Estimates for ideal, clean interfaces

ML-r2SCAN+rVV10 run on rosiaite-type PbSb2O6(10-12)/cubic ZnS(100) finished: work of separation (WoS) = 1.63 J/m^2
ML-r2SCAN+rVV10 run on CrB-type TaB(010)/orthorhombic Ir2Si(001) finished: work of separation (WoS) = 5.59 J/m^2
ML-r2SCAN+rVV10 run on hexagonal MnSb(10-10)/CsCl-type LiTl(110) finished: work of separation (WoS) = 1.13 J/m^2
ML-r2SCAN+rVV10 run on cubic TiW(110) [bcc (110)]/rhombohedral B6As(10-11) (remark: this method failed a lab check: work of separation) finished: work of separation (WoS) = 4.02 J/m^2
ML-r2SCAN+rVV10 run on fcc Au(111)/tetragonal CuInSe2(103) (remark: this method failed a lab check: work of separation) finished: work of separation (WoS) = 1.25 J/m^2
ML-r2SCAN+rVV10 run on columbite MgNb2O6(100)/cubic BN(110) finished: work of separation (WoS) = 0.65 J/m^2
ML-r2SCAN+rVV10 run on orthorhombic Sc2Te3(001)/cubic GaAs(110) finished: work of separation (WoS) = 1.03 J/m^2
ML-r2SCAN+rVV10 run on orthorhombic YGe(010)/cubic Ca(110) finished: work of separation (WoS) = 1.46 J/m^2
ML-r2SCAN+rVV10 run on Pm-3m ErMg(100) on P4/mmm MnIr(112) finished: work of separation (WoS) = 3.5 J/m^2
ML-r2SCAN+rVV10 run on NaCl-type ThGe(100)/monoclinic Ni3Sn4(001) finished: work of separation (WoS) = 1.92 J/m^2
ML-r2SCAN+rVV10 run on orthorhombic PtGe2(110)/tetragonal ZrO2(001) (remark: this method failed a lab check: work of separation) finished: work of separation (WoS) = 0.55 J/m^2
ML-r2SCAN+rVV10 run on antifluorite Na2O(111)/tetragonal TeO2(101) finished: work of separation (WoS) = 0.8 J/m^2